crystal  space group  method  predicted E_g [eV]
rhombohedral Y8AsP4S3  R-3m  ML-HSE06 hybrid DFT  0.0
triclinic ZnCr2MoO6  P1  ML-HSE06 hybrid DFT  1.8
LuY12Mg45  R3m  ML-HSE06 hybrid DFT  0.0
trigonal U5Sb3As2O20  P-3m1  ML-HSE06 hybrid DFT  2.9
orthorhombic NaScGeS4  Pnma  ML-DD-RSH-CAM  3.6
orthorhombic CaMgSnO4  Imma  ML-DD-RSH-CAM with spin-orbit coupling  6.0
monoclinic Ba6AsP2Cl3  Cc  ML-G0W0 with spin-orbit coupling  2.2
cubic Al3GeN4  Pm-3m  ML-HSE06 hybrid DFT  0.0
Sr9Ca17PbO27  R3m  ML-HSE06 hybrid DFT  3.9
trigonal Ce2H2TeS  P-3m1  ML-HSE06 hybrid DFT  2.0
monoclinic Li2LaCrCu4O8  Cm  ML-PBE0  3.4
orthorhombic La5Sn3P  Pbcn  ML-HSE06 hybrid DFT  0.0
rhombohedral SiPb6Se8  R-3  ML-HSE06 hybrid DFT  1.5
triclinic PdC8O2Ge2H10I2  P-1  ML-HSE06 hybrid DFT  2.7
orthorhombic KGeH3O4  Pnnm  ML-HSE06 hybrid DFT  6.1
monoclinic RbS2BrO8  P2_1  ML-HSE06 hybrid DFT  4.5
monoclinic AgGaCr2O8  C2/c  an ML model of an optimally tuned hybrid with spin-orbit coupling  3.0
monoclinic CrInGaMo5S6  Pm  ML-HSE06 hybrid DFT  0.1
trigonal Sn2Sb2SSe4  P-3m1  ML-HSE06+D3  0.2
Ag3Ca2Cl7  Cmc21  ML-DD-r²SCANH with spin-orbit coupling  5.5
NiCr2V3(AsO4)6  P-1  ML-HSE06 hybrid DFT  2.4
tetragonal Rb2USCl5  I4mm  ML-HSE06 hybrid DFT  3.0
Cu2MgI4  P-42m  ML-HSE06 hybrid DFT  3.4
tetragonal PtHfTe2  I-42d  ML-HSE06 with spin-orbit coupling  0.8